These calculated values have been blurred a little, so none is exact.

The value we adopt for the approximate PBE0 binding energy (positive if they attract) (N_O(+4) + F_i(0) → N_O–F_i(+4)) of the complex formed by an interstitial F atom and a N dopant on an O site in m-HfO₂ (remark: N_O–F_i(+4) can rearrange into a lower defect; the host may rearrange around N_O–F_i(+4); N_O–F_i can rearrange into a lower defect; the host may rearrange around F_i(0); F_i can rearrange into a lower defect) is 2.17 eV.
System: Hf₀.₇Al₀.₃O₁.₅₉N₀.₁₈ in contact with SiGe (remark: a learned potential made the glass; this method failed its lab check); functional: approximate r²SCAN with hybrid band edges; hole barrier: about 3.00 eV.
Entry for the complex formed by an interstitial vanadium atom and a substitutional Au impurity in diamond cubic Si: approximate r²SCAN binding energy (positive if they attract) (Au_Si(0) + vanadium_i(+1) → Au_Si–vanadium_i(+1)) = about 1.0 eV.
For the complex formed by a S dopant on an O site and a Ga dopant on a Si site in low quartz (SiO₂), the binding energy (positive if they attract) (between neutral defects) at the approximate HSE level of theory is about 2.64 eV.
Turning to the complex formed by an interstitial H atom and a N dopant on a C site in 3C-SiC, the approximate HSE binding energy (positive if they attract) (between neutral defects) amounts to about 1.09 eV.
For Si on Al's site next to interstitial H in theta-Al2O3 (C2/m) (remark: at or just beyond a band edge in HSE06), the transition level above valence band (0/-2) expected from approximate PBE0 is 7.52 eV.
With the approximate r²SCAN functional, the segregation energy at the deepest site for a solid solution of molybdenum in aluminum at a temperature of 750 K works out to about -0.32 eV.
System: C on O's site next to Sc on Zr's site in monoclinic ZrO2 (P21/c); functional: approximate r²SCAN; lowest energy found relative to the nearest pair (charge -3, 4.05 Å apart): about -0.4 eV.
